At the ML-r2SCAN level, an amorphous SiO2/HfO2 gate stack with 75% Pb–25% Sr oxide dipole layer (remark: a learned potential made the glass; this method failed a lab check; the HfO2 is largely crystalline) shows a threshold shift of -1.012 V.

At the ML-r2SCAN level, an amorphous SiO2/HfO2 gate stack with 75% La–25% Na oxide dipole layer (remark: a learned potential made the glass; this method failed a lab check; the HfO2 is largely crystalline) shows a threshold shift of -0.969 V.

At the ML-r2SCAN level, an amorphous SiO2/HfO2 gate stack with 50% Dy–50% V oxide dipole layer (remark: a learned potential made the glass; this method failed a lab check; the HfO2 is largely crystalline) shows a threshold shift of -0.222 V.

At the ML-r2SCAN level, an amorphous SiO2/HfO2 gate stack with 75% Sc–25% W oxide dipole layer (remark: a learned potential made the glass; this method failed a lab check; the HfO2 is largely crystalline) shows a threshold shift of -0.123 V.

At the ML-r2SCAN level, an amorphous SiO2/HfO2 gate stack with 75% Ca–25% Zr oxide dipole layer (remark: a learned potential made the glass; this method failed a lab check; the HfO2 is largely crystalline) shows a threshold shift of -0.691 V.

According to ML-r2SCAN, an amorphous SiO2/HfO2 gate stack with 75% V–25% Bi oxide dipole layer (remark: a learned potential made the glass; this method failed a lab check; the HfO2 is largely crystalline) has a threshold shift of -0.370 V.

At the ML-r2SCAN level, an amorphous SiO2/HfO2 gate stack with 75% Zr–25% Te oxide dipole layer (remark: a learned potential made the glass; this method failed a lab check; the HfO2 is largely crystalline) shows a threshold shift of -0.308 V.

According to ML-r2SCAN, an amorphous SiO2/HfO2 gate stack with 75% P–25% Ca oxide dipole layer (remark: a learned potential made the glass; this method failed a lab check; the HfO2 is largely crystalline) has a threshold shift of -0.546 V.

According to ML-r2SCAN, an amorphous SiO2/HfO2 gate stack with 50% Eu–50% Ce oxide dipole layer (remark: a learned potential made the glass; this method failed a lab check; the HfO2 is largely crystalline) has a threshold shift of -0.457 V.

At the ML-r2SCAN level, amorphous SiO2/HfO2 with a dipole layer of Ac oxide (remark: a learned potential made the glass; this method failed a lab check; the HfO2 is largely crystalline) shows a threshold shift of -0.599 V.

According to ML-r2SCAN, amorphous SiO2/HfO2 with an oxide layer of 75% Nb and 25% W (remark: a learned potential made the glass; this method failed a lab check; the HfO2 is largely crystalline) has a threshold shift of -0.226 V.

At the ML-r2SCAN level, the a-SiO2/a-HfO2 interface with NdO_x interlayer (Nd dose 3.6×10¹⁴ cm⁻²) (remark: a learned potential made the glass; this method failed a lab check; the HfO2 is largely crystalline) shows a threshold shift of -0.574 V.

According to ML-r2SCAN, amorphous SiO2/HfO2 with an oxide layer of 50% Tm and 50% Mo (remark: a learned potential made the glass; this method failed a lab check; the HfO2 is largely crystalline) has a threshold shift of -0.139 V.

At the ML-r2SCAN level, amorphous SiO2/HfO2 with an oxide layer of 50% Ca and 50% Tm (remark: a learned potential made the glass; this method failed a lab check; the HfO2 is largely crystalline) shows a threshold shift of -0.597 V.

According to ML-r2SCAN, amorphous SiO2/HfO2 with an oxide layer of 50% Ce and 50% Po (remark: a learned potential made the glass; this method failed a lab check; the HfO2 is largely crystalline) has a threshold shift of -0.709 V.

According to ML-r2SCAN, an amorphous SiO2/HfO2 gate stack with 75% Bi–25% C oxide dipole layer (remark: a learned potential made the glass; this method failed a lab check; the HfO2 is largely crystalline) has a threshold shift of -0.735 V.